Q: What does ML-DFT-HSE06 give for F12 Fe3 Na3 O3 Sc2 in R32?
A: The predicted E_gap is 4.25 eV.

Q: What does ML-r²SCAN+rVV10 with HSE06 band edges give for cobalt (0001) in contact with α-silicon nitride-structured silicon nitride (10−10)?
A: The electron barrier height is 3.98 eV.